Machine-learning estimates for materials that may not exist

ML-r²SCAN run on AgCu2S2 (Pnma, no. 62) finished: modulus of hydrostatic compression = 71 GPa